* Al0.0625In0.9375P–Al0.5Ga0.5As0.5625Sb0.4375 heterointerface on a (001) InP substrate: ML-HSE06 with spin–orbit coupling (remark: this method failed a lab check) conduction-band offset (Al0.5Ga0.5As0.5625Sb0.4375 minus In0.9375Al0.0625P) 0.55 eV
* CaSc9Al4GeN15 in Cc, (010) surface: ML-r2SCAN ionization potential 3.90 eV
* Al0.35Zr0.33Nb0.23Ta0.09O1.985 glass: ML-r2SCAN+rVV10 (remark: a learned potential made the glass) volumetric mass density 4.93 g/cm^3
* TeO3 in P2_1/c, oxygen vacancy migration, ion charge: -2, path: the easiest: ML-r2SCAN on a learned potential's paths activation barrier for hopping 1.19 eV
* CoSn2 in C2/m, (001) surface: ML-r2SCAN work function 4.30 eV
* KTlBa5Nb8O26 in P2, (10-1) surface: ML-r2SCAN specific surface energy 0.87 J m-2
* CaLiN in P42/mmc: ML-r2SCAN high-frequency dielectric constant 5.47
* film of RuAl(110) on CdF2(110), coincidence cell 3: ML-r2SCAN+rVV10 with HSE06 band edges (remark: this method failed a lab check) n-type barrier height 0.22 eV